Surrogate-model predictions

ML-HSE06 gives the O_S-Zn_Mo pair in 2H-MoS2 (remark: shallow levels aren't counted) a transition level above valence band (0/-1) of 0.3 eV.
ML-HSE06 predicts that K on Si's site next to interstitial Cr in c-Si (remark: shallow levels aren't counted) has a position of the +2/+1 level above the VBM of 0.13 eV.
ML-HSE06 gives the As_Si substitutional defect adjacent to Y at a site normally held by Si in α-quartz SiO2 [P3221] (remark: shallow levels aren't counted) a +2/+1 level relative to the VBM of 0.18 eV.
ML-HSE06 gives arsenic substituting for carbon next to a lithium interstitial in cubic diamond (C) (remark: shallow levels aren't counted) a +2/+1 charge-state transition energy above the VBM of 2.56 eV.
ML-HSE06 predicts that a nearest-neighbor pair of interstitial O and Se substituting for O in baddeleyite-type HfO2 (remark: shallow levels aren't counted) has a ε(+6/+4) referenced to the valence band edge of 0.26 eV.
ML-predicted HSE06 gives the Cu_Sn substitutional defect paired with one Y atom in place of a host Sn atom at nearest-neighbour distance in romarchite (SnO) (remark: shallow levels aren't counted) a transition level above valence band (+1/0) of 0.03 eV.
ML-HSE06 predicts that a complex of arsenic in place of one nitrogen atom and iodine substituting for nitrogen in wurtzite GaN (remark: shallow levels aren't counted) has a E(+2/0) − E_VBM of 2.88 eV.
ML-HSE06 predicts that a chromium atom at an interstitial site beside substitutional nitrogen on the oxygen sublattice in rutile (TiO2) (remark: shallow levels aren't counted) has a +1/0 thermodynamic level (from VBM) of 2.47 eV.
ML-estimated HSE06 predicts that the nearest-neighbour configuration of an interstitial Cr atom and the N_i defect in wurtzite AlN (remark: shallow levels aren't counted) has a 0/-1 thermodynamic level (from VBM) of 4.38 eV.
surrogate HSE06 gives the C vacancy next to interstitial Cu in 4H-SiC [P63mc] (remark: shallow levels aren't counted) a +1/0 level relative to the VBM of 1.83 eV.
ML-estimated HSE06 predicts that the first-neighbour pair formed by a vacant Ga site and the W_Ga substitutional defect in monoclinic Ga2O3 (remark: shallow levels aren't counted) has a (-1/-2) level measured from the valence band maximum of 3.61 eV.
ML-estimated HSE06 predicts that Lu on Al's site next to Zr on Al's site in α-Al2O3 (remark: shallow levels aren't counted) has a -1/-2 charge-state transition energy above the VBM of 7.92 eV.
surrogate HSE06 predicts that the Zr_O-H_i complex in HfZrO4 [Pc] (an ordered alloy) (remark: shallow levels aren't counted) has a ε(+1/0) − E_V of 3.94 eV.
ML-estimated HSE06 predicts that N substituting for O in the first coordination shell of the La-on-Ge substitution in rutile GeO2 [P42/mnm] (remark: shallow levels aren't counted) has a ε(-1/-2) referenced to the valence band edge of 2.99 eV.
ML-HSE06 gives the nearest-neighbour pair of one Sb atom in place of a host La atom and the N interstitial in hexagonal La2O3 [P-3m1] (remark: shallow levels aren't counted) a position of the +3/+1 level above the VBM of 2.2 eV.
surrogate HSE06 predicts that Nb occupying one Ga site and the Ti_Ga substitutional defect on neighbouring sites in zinc-blende GaP [F-43m] (remark: shallow levels aren't counted) has a E(+2/+1) − E_VBM of 0.57 eV.